Estimated by a model fitted to DFT

Q: What does ML-predicted r²SCAN+rVV10 give for Nb₃Si(100)/TiAl₃(112)?
A: The work of separation per unit area is 3.53 J m⁻².

Task: estimate the ML-predicted r²SCAN+rVV10 result for Cu(100)/SrF₂(110) (remark: this method failed a lab check: work of separation).
Answer: work of separation per unit area 0.46 J m⁻²

Q: What does ML-predicted r²SCAN+rVV10 give for ZrB₂(112̄0)/PbSb₂O₆(101̄2) (remark: this method failed a lab check: work of separation)?
A: The work of separation per unit area is 3.48 J m⁻².

Task: estimate the ML-predicted r²SCAN+rVV10 result for P63/mmc MoSe2(0001) on R-3m RbErS2(0001).
Answer: work of separation per unit area 0.25 J m⁻²

Q: What does ML-predicted r²SCAN+rVV10 give for Sc₃InN(110)/Ru₅Si₃(110)?
A: The work of separation per unit area is 3.27 J m⁻².

Q: What does ML-predicted r²SCAN+rVV10 give for Ti₂GaN(0001)/Os(0001)?
A: The work of separation per unit area is 5.84 J m⁻².

Task: estimate the ML-predicted r²SCAN+rVV10 result for R-3 CaPtF6(01-12) on P-4m2 Ga2AsP(100) [zincblende (110)].
Answer: work of separation per unit area 0.64 J m⁻²

Q: What does ML-predicted r²SCAN+rVV10 give for NbIr(101)/Pd(100)?
A: The work of separation per unit area is 4.45 J m⁻².

Q: What does ML-predicted r²SCAN+rVV10 give for P-62m Yb3Si5(10-11) on I4/mmm Ba2ZrS4(001) (remark: this method failed a lab check: work of separation)?
A: The work of separation per unit area is 0.84 J m⁻².

Q: What does ML-predicted r²SCAN+rVV10 give for Pm-3m LuMg(100) on P4/nmm ThOTe(001) (remark: this method failed a lab check: work of separation)?
A: The work of separation per unit area is 1.36 J m⁻².

Q: What does ML-predicted r²SCAN+rVV10 give for Pb(111)/BeO(101̄0) (remark: this method failed a lab check: work of separation)?
A: The work of separation per unit area is 0.46 J m⁻².

Task: estimate the ML-predicted r²SCAN+rVV10 result for WB(110) (α-MoB type) covered by Ti(0001) (remark: this method has passed no lab check, and failed one on pairs that react).
Answer: interface separation energy 5.14 J m⁻²

Task: estimate the ML-predicted r²SCAN+rVV10 result for LaCuO₃(011̄2)/tetragonal HfO₂(100) (remark: this method failed a lab check: work of separation).
Answer: work of separation per unit area 1.7 J m⁻²

Task: estimate the ML-predicted r²SCAN+rVV10 result for Ag(110)/TaRuSb(110) (remark: this method failed a lab check: work of separation).
Answer: work of separation per unit area 2.1 J m⁻²

Q: What does ML-predicted r²SCAN+rVV10 give for CoAl(110) on NiGe(111) (MnP structure) (remark: this method has passed no lab check, and failed one on pairs that react)?
A: The interface separation energy is 3.02 J m⁻².

Q: What does ML-predicted r²SCAN+rVV10 give for P6/mmm SrAg5(0001) on P4/nmm BaHfN2(001) (remark: this method failed a lab check: work of separation)?
A: The work of separation per unit area is 0.78 J m⁻².

Q: What does ML-predicted r²SCAN+rVV10 give for TiSe₂(0001)/NdCd(111)?
A: The work of separation per unit area is 1.85 J m⁻².

Q: What does ML-predicted r²SCAN+rVV10 give for LuMg(100)/Ti₂AlN(0001)?
A: The work of separation per unit area is 3.04 J m⁻².

Q: What does ML-predicted r²SCAN+rVV10 give for Pm-3m MgPd(100) on R-3m Y2C(0001)?
A: The work of separation per unit area is 3.4 J m⁻².

Q: What does ML-predicted r²SCAN+rVV10 give for I4/mmm OsAl2(101) on Fm-3m KCl(110)?
A: The work of separation per unit area is 0.57 J m⁻².

Task: estimate the ML-predicted r²SCAN+rVV10 result for Ag(110)/Ta₂Si(211).
Answer: work of separation per unit area 2.59 J m⁻²

Q: What does ML-predicted r²SCAN+rVV10 give for Im-3m W(110) on Fm-3m KF(100) (remark: this method failed a lab check: work of separation)?
A: The work of separation per unit area is 0.35 J m⁻².

Task: estimate the ML-predicted r²SCAN+rVV10 result for Fm-3m Rh(100) on P6222 NbGe2(0001).
Answer: work of separation per unit area 4.73 J m⁻²

Task: estimate the ML-predicted r²SCAN+rVV10 result for Ta(110)/Na₂S(110) (remark: this method failed a lab check: work of separation).
Answer: work of separation per unit area 1.28 J m⁻²

Q: What does ML-predicted r²SCAN+rVV10 give for As(0001)/IrSi(010)?
A: The work of separation per unit area is 1.5 J m⁻².

Task: estimate the ML-predicted r²SCAN+rVV10 result for Au(111)/AgI(110) (remark: this method failed a lab check: work of separation).
Answer: work of separation per unit area 0.81 J m⁻²

Q: What does ML-predicted r²SCAN+rVV10 give for TiW(110) [bcc (110)]/Sr₂Nb₂O₇(010) (remark: this method failed a lab check: work of separation)?
A: The work of separation per unit area is 2.29 J m⁻².

Task: estimate the ML-predicted r²SCAN+rVV10 result for TiSi₂(001) (C54 structure) covered by CuPd(110) (remark: this method has passed no lab check, and failed one on pairs that react).
Answer: interface separation energy 3.77 J m⁻²

Q: What does ML-predicted r²SCAN+rVV10 give for Fm-3m Pb(111) on Pnma BaCu2Se2(001) (remark: this method failed a lab check: work of separation)?
A: The work of separation per unit area is 1.12 J m⁻².

Q: What does ML-predicted r²SCAN+rVV10 give for SrMg₂Bi₂(0001)/Fe₂O₃(0001)?
A: The work of separation per unit area is 2.46 J m⁻².

Task: estimate the ML-predicted r²SCAN+rVV10 result for hexagonal GaN(101̄0)/BaCu₂S₂(100).
Answer: work of separation per unit area 1.55 J m⁻²

Q: What does ML-predicted r²SCAN+rVV10 give for Pd(100)/hexagonal Co(0001)?
A: The work of separation per unit area is 3.77 J m⁻².